# Estimates from a network trained on simulations for possibly hypothetical materials (not calculations)

Within ML-DFT (r2SCAN), the (001) surface plane of ordered Mg$_7$In$_{0.5}$Al$_{0.5}$ (P4/mmm) is found to have a ΔE_H* (r2SCAN) of -0.15 eV.
Within ML-RPBE, the (10-10) surface plane of IrC$_2$ (P6$_3$/mmc) is found to have a DFT (RPBE) adsorption energy for O* of 0.29 eV.
The (0001) surface of Ti2AlC (P63/mmc) was studied in ML-BEEF-vdW, on RPBE's structures, where its energy of adsorption E$_{ad}$ of chlorine at the BEEF-vdW level equals -3.06 eV.
Within ML-DFT (r2SCAN), the (001) surface plane of EuMn$_2$GeSi (I4mm) is found to have an E$_{ads}$ of NH$_3$ (r2SCAN) of -0.84 eV.
Within an ML model of the study of adsorption in HSE06+D4 (starting from r2SCAN's structures), the (001) surface plane of TiPt$_2$Mn (Pmmn) is found to have a ΔE$_{ads}$(CO) at the HSE06-D4 level of -1.40 eV.
Within ML-RPBE, the (31-1) surface plane of Fe$_3$Pd$_4$ (C2/m) is found to have a DFT (RPBE) adsorption energy for S* of -1.49 eV.
The (0001) surface plane of Hf$_2$AlC (P6$_3$/mmc) was studied in ML-RPBE, where its DFT (RPBE) adsorption energy for H* equals -1.36 eV.
The (001) surface plane of Rh$_2$TaSi (I4/mmm) was studied in ML-RPBE, where its DFT (RPBE) adsorption energy for O* equals -0.59 eV.
The (10-10) surface plane of WRu$_2$O$_6$ (P321) was studied in ML-RPBE, where its DFT (RPBE) adsorption energy for H* equals -0.72 eV.
The (001) surface plane of PtAuZn (P2/m) was studied in an ML model of the study of adsorption in HSE06 (starting from r2SCAN's structures), where its DFT-HSE06 adsorption energy of atomic hydrogen equals -0.13 eV.
Within ML-DFT (r2SCAN), the (100) surface of Ca3Ir2O7 (P2/c) is found to have an E$_{ads}$ of CH$_3$ (r2SCAN) of 0.93 eV.
Within ML-RPBE, the (100) surface plane of Ca$_2$Ni$_3$Cu$_4$ (Fmmm) is found to have a DFT (RPBE) adsorption energy for H* of -0.58 eV.
The (101) surface plane of TaPd$_5$Al$_2$ (I4/mmm) was studied in ML-RPBE, where its DFT (RPBE) adsorption energy for O* equals -1.11 eV.
The (10-11) surface plane of SrTh$_4$Ni$_2$Ge$_2$Te$_5$ (P312) was studied in ML-RPBE, where its DFT (RPBE) adsorption energy for H* equals -0.40 eV.
The (001) surface plane of Ni$_2$IrAg (P4/mmm) was studied in ML-RPBE, where its DFT (RPBE) adsorption energy for H* equals 0.08 eV.
The (001) surface of LiMg14Ca4TcO20 (P21/m) was studied in an ML model of the study of adsorption in HSE06 (starting from r2SCAN's structures), where its DFT-HSE06 adsorption energy of atomic sulfur equals -0.93 eV.
Within ML-RPBE, the (010) surface plane of CuMo$_3$As$_4$ (Pm) is found to have a ΔE_OH* (RPBE) of -0.59 eV.
Within ML-DFT (r2SCAN), the (130) surface plane of LaGa$_2$O$_4$ (Cmcm) is found to have a ΔE_H* (r2SCAN) of -0.16 eV.
Within an ML model of the study of adsorption in HSE06 (starting from r2SCAN's structures), the (10-14) surface of KYO2 (R-3m) is found to have a ΔE$_{ads}$(CO) at the HSE06 level of -0.54 eV.
Within ML-RPBE, the (10-12) surface plane of Ti$_2$ZrSr$_3$ (P-3m1) is found to have a DFT (RPBE) adsorption energy for H* of -0.68 eV.
The (010) surface of Fe2Co3Si (Cmmm) was studied in ML-RPBE, where its DFT (RPBE) adsorption energy for N* equals -0.43 eV.
Within an ML model of the study of adsorption in HSE06+D4 (starting from r2SCAN+rVV10's structures), the (111) surface plane of V$_6$SiC$_4$ (Cmcm) is found to have a ΔE$_{ads}$(CO) at the HSE06-D4 level of -2.13 eV.
The (001) surface of Ta2Nb2Sb4Ru3Rh (Pm) was studied in ML-RPBE, where its DFT (RPBE) adsorption energy for H* equals -0.43 eV.
The (21-2) surface plane of Ga$_4$GeS$_7$ (Pc) was studied in an ML model of the study of adsorption in HSE06+D4 (starting from r2SCAN+rVV10's structures), where its H adsorption energy (HSE06+D4) equals 0.38 eV.